ML estimates

amorphous La50Ba28Nb12Au10 oxide by ML-r²SCAN+rVV10 (remark: a learned potential made the glass) -> mass density 6.00 g/cm3
Pd5La4Te3O24 (P1) by ML-r²SCANh -> ε_inf 5.03